Estimates from a network trained on simulations for materials that may not exist (not calculations):

Calculations on the a-B2Hf2O7/Si3Ge heterojunction with ML-r2SCAN with hybrid band edges (remark: a learned potential made the glass; this method failed a lab check) yield a ΔE_c (B2Hf2O7 relative to Si3Ge) of 2.28 eV.

Calculations on Sn2Sb4O11 (space group C2/c) with ML-r²SCAN yield a mean κ_lat at room temperature with no phonon–isotope scattering (r2SCAN phonon BTE) of 3.02 W/(m K).

With ML-r²SCAN, we obtain for Cu4Au4In (space group I4/m) (remark: without LO-TO splitting) a highest Γ-point phonon frequency of 187 cm-1.

With an ML model of a dielectric-dependent hybrid + spin-orbit coupling, we obtain for the Ba0.5Sr0.5Sn0.25Ti0.75O3/Ba0.5Pb0.5Sn0.25Ti0.75O3 heterojunction, pseudomorphic on SrTiO3(001) (remark: this method failed a lab check) a ΔE_c (Ba0.5Pb0.5Sn0.25Ti0.75O3 relative to Ba0.5Sr0.5Sn0.25Ti0.75O3) of -0.14 eV.

Calculations on Cs2HgAsS4 (space group C2) with ML-r²SCAN yield a compression modulus of 12.2 GPa.

With ML-HSE06 + spin-orbit coupling, we obtain for the GaAsSb (31.25% Sb)/ZnSe heterojunction, pseudomorphic on GaAs(110) (remark: this method failed a lab check) a ΔE_c (ZnSe relative to GaAs0.6875Sb0.3125) of -0.02 eV.

Calculations on glassy SiO2-Al2O3-HfO2 (23.3 mol% HfO2 and 16.3 mol% Al2O3, balance SiO2) with ML-r2SCAN+rVV10 (remark: a learned potential made the glass) yield a mass density (ρ) of 3.82 g/cm3.

With ML-HSE06, on the structure from HSEsol, we obtain for Ga2GeTe (space group I-42d) a high-frequency dielectric constant (HSE06) of 12.8.

Calculations on a film of cubic V3Sb (100) on cubic BaTe (100), fit 2 with ML-r2SCAN+rVV10 (remark: this method failed a lab check) yield a work of separation per unit area of 1.11 J/m^2.

With ML-r2SCAN with HSE06 band edges, we obtain for InGaP2 (001) with an ErPt2 overlayer (remark: this method failed a lab check; 4f levels left out) an n-type Schottky barrier height of 0.62 eV.

Calculations on Tl7Sc9O24 (space group R-3) with ML-r2SCAN and HSE06 yield an optical permittivity ε_opt of 4.78.

With ML-r²SCAN, we obtain for NdRh3O6 (space group Cmmm) a compression modulus of 211 GPa.

Calculations on the AlGaSb (56.25% Al)/In0.25Al0.125Ga0.625As0.1875Sb0.8125 heterojunction, pseudomorphic on InAs(110) with ML-HSE06 + spin-orbit coupling (remark: this method failed a lab check) yield a ΔE_v (Al0.5625Ga0.4375Sb relative to In0.25Al0.125Ga0.625As0.1875Sb0.8125) of -0.12 eV.

Calculations on BaScCoO4 (space group C2) with ML-r²SCAN yield a formation energy per atom of -2.63 eV per atom.

Calculations on Ir3Ru on amorphous HfO2 with 7 O/nm² between them with ML-r²SCAN (remark: a learned potential made the glass) yield an ideal work of separation with unrelaxed surfaces of 1.95 J/m^2.

Calculations on GdNpTe4 (space group P4mm) with ML-HSE06 yield an estimated bandgap energy of 0.00 eV.